Surrogate-model predictions

Q: What does ML-predicted r2SCAN+rVV10 give for Cmcm VB(010) on I4/mcm W5Si3(100)?
A: The separation work is 3.62 J/m^2.